Properties predicted by machine learning for real and hypothetical materials.

[ML-r2SCAN meta-GGA] PtTe2 on InGaAs2(110): interface energy E_int = 0.6 J/m2
[ML-r2SCAN meta-GGA] ScPt on 3C-SiC(110): interface energy E_int = 1.6 J/m2
[ML-r2SCAN meta-GGA] Mg in contact with diamond(001): interface energy E_int = 3.5 J/m2
[ML-r2SCAN meta-GGA] Y3Si5 in contact with AlP(110): interface energy E_int = 0.2 J/m2
[ML-r2SCAN meta-GGA] NbN on GaN(10-10): interface energy E_int = 0.4 J/m2
[ML-r2SCAN meta-GGA] HfGe in contact with Cd2SeTe(110): interface energy E_int = 0.5 J/m2
[ML-r2SCAN meta-GGA] NbCr2 in contact with 4H-SiC(000-1): interface energy E_int = 1.8 J/m2
[ML-r2SCAN meta-GGA] YH2 on InGaP2(001): interface energy E_int = -0.7 J/m2
[ML-r2SCAN meta-GGA] CaMg2 on AlP(001): interface energy E_int = -0.3 J/m2
[ML-r2SCAN meta-GGA] NiGe in contact with O-terminated diamond(111): interface energy E_int = -2.2 J/m2
[ML-r2SCAN meta-GGA] AuAl2 in contact with Ga2AsSb(001): interface energy E_int = 0.8 J/m2
[ML-r2SCAN meta-GGA] Ni2Si on GaN(10-10): interface energy E_int = 1.8 J/m2